According to ML-r2SCAN, a neutral oxygen vacancy (V_O) in K2LiTaO4 in #82 (oxygen chemical potential at its upper limit) has an E_form of 5.96 eV.
At the ML-r²SCAN+U level, a neutral oxygen vacancy (V_O) in anapaite (Ca2Fe(PO4)2·4H2O) (oxygen chemical potential at its upper limit) shows an E_form of 4.20 eV.
According to ML-r²SCAN+rVV10, a neutral tellurium vacancy (V_Te) in In7GeTe5 in #164 (tellurium chemical potential at its upper limit) has an E_form of 1.76 eV.
At the ML-r²SCAN+rVV10 level, a neutral Cr vacancy in Cr(TeO3)I in P21/c (Cr-rich) shows an E_form of 6.81 eV.
At the ML-r2SCAN level, a neutral Pt vacancy in InTiPt6 in P63/mmc (Pt-rich) shows an E_form of 1.20 eV.
According to ML-r2SCAN, a neutral Sc vacancy in Sc4PGa3 in Im-3m (Sc-rich) has an E_form of 1.27 eV.
According to ML-r2SCAN, a neutral nitrogen vacancy (V_N) in Ca7Be8N8 in #216 (nitrogen chemical potential at its upper limit) has an E_form of 3.92 eV.
According to ML-r2SCAN, a neutral nitrogen vacancy (V_N) in Ti6ReN4 in #139 (nitrogen chemical potential at its upper limit) has an E_form of 3.45 eV.
At the ML-r2SCAN level, a neutral N vacancy in Zr3WN4 in I-43m (N-rich) shows an E_form of 1.25 eV.
According to ML-r²SCAN+U, a neutral oxygen vacancy (V_O) in Cu4GaAl7O16 in #10 (oxygen chemical potential at its upper limit) has an E_form of 3.28 eV.
At the ML-r2SCAN level, a neutral germanium vacancy (V_Ge) in CoGaGe2 in #139 (germanium chemical potential at its upper limit) shows an E_form of 0.09 eV.
At the ML-r2SCAN level, a neutral Cu vacancy in Cu2FeSnSe4 in I-42m (Cu-rich) shows an E_form of 0.39 eV.